A fitted model's guesses for possibly hypothetical materials (not calculations).

We ran ML-r2SCAN with HSE06 band edges on AlSb(110) with a Ni5Ga3 overlayer (remark: this method failed a lab check) and found that its n-type SBH is 0.9 eV.
We ran ML-r2SCAN with HSE06 band edges on c-BN(110) with an ErZn12 overlayer (remark: this method failed a lab check; 4f levels left out) and found that its n-type SBH is 2.4 eV.
When GaN(10-10) with a Ti2Ga overlayer is calculated with ML-r2SCAN with HSE06 band edges (remark: this method failed a lab check), the n-type SBH is 0.6 eV.
We ran ML-r2SCAN with HSE06 band edges on LaSi on β-Ga2O3(100) (remark: this method failed a lab check) and found that its n-type SBH is 0.0 eV.
We ran ML-r2SCAN with HSE06 band edges on ZnO(0001) with a RhSn overlayer (remark: this method failed a lab check) and found that its n-type SBH is -0.2 eV.
We ran ML-r2SCAN with HSE06 band edges on AlGaN2(10-10) with a Rh2P overlayer (remark: this method failed a lab check) and found that its n-type SBH is 1.9 eV.
We ran ML-r2SCAN with HSE06 band edges on β-Ga2O3(-201) with a ScSn2 overlayer (remark: this method failed a lab check) and found that its n-type SBH is -0.2 eV.
When Si(110) with a Ca5Ag3 overlayer is calculated with ML-r2SCAN with HSE06 band edges (remark: this method failed a lab check), the n-type SBH is 0.5 eV.
When SiGe(001) with a CoZn13 overlayer is calculated with ML-r2SCAN with HSE06 band edges (remark: this method failed a lab check), the n-type SBH is 0.7 eV.
We ran ML-r2SCAN with HSE06 band edges on InAs(001) with a ScNi2 overlayer (remark: this method failed a lab check) and found that its n-type SBH is -0.5 eV.
We ran ML-r2SCAN with HSE06 band edges on Ge(001) with a LaNi3 overlayer (remark: this method failed a lab check) and found that its n-type SBH is 0.3 eV.
When AuCu on 4H-SiC(0001) is calculated with ML-r2SCAN with HSE06 band edges (remark: this method failed a lab check), the n-type SBH is 1.6 eV.
We ran ML-r2SCAN with HSE06 band edges on TiNi on Ge(001) (remark: this method failed a lab check) and found that its n-type SBH is 0.4 eV.
When AlN(10-10) with an ErSb overlayer is calculated with ML-r2SCAN with HSE06 band edges (remark: this method failed a lab check; 4f levels left out), the n-type SBH is 2.4 eV.
We ran ML-r2SCAN with HSE06 band edges on ZnO(000-1) with a Gd3Si5 overlayer (remark: this method failed a lab check; 4f levels left out) and found that its n-type SBH is -0.2 eV.
When diamond(001) with a PtSn4 overlayer is calculated with ML-r2SCAN with HSE06 band edges (remark: this method failed a lab check), the n-type SBH is 4.6 eV.
When F-terminated diamond(111) with a PdCu overlayer is calculated with ML-r2SCAN with HSE06 band edges (remark: this method failed a lab check), the n-type SBH is 1.1 eV.
When α-Ga2O3(0001) with a PtIn2 overlayer is calculated with ML-r2SCAN with HSE06 band edges (remark: this method failed a lab check), the n-type SBH is 1.4 eV.
We ran ML-r2SCAN with HSE06 band edges on AlN(0001) with a VAl overlayer (remark: this method failed a lab check) and found that its n-type SBH is 2.7 eV.
We ran ML-r2SCAN with HSE06 band edges on Ga2AsSb(110) with a NiP overlayer (remark: this method failed a lab check) and found that its n-type SBH is 0.1 eV.
When InAlAs2(110) with a TaGe2 overlayer is calculated with ML-r2SCAN with HSE06 band edges (remark: this method failed a lab check), the n-type SBH is 0.5 eV.
When diamond(001) with a TiC overlayer is calculated with ML-r2SCAN with HSE06 band edges (remark: this method failed a lab check), the n-type SBH is 3.9 eV.
When LaTe on Ga2AsSb(001) is calculated with ML-r2SCAN with HSE06 band edges (remark: this method failed a lab check), the n-type SBH is 0.1 eV.
We ran ML-r2SCAN with HSE06 band edges on Si(001) with a Ti2In5 overlayer (remark: this method failed a lab check) and found that its n-type SBH is 0.4 eV.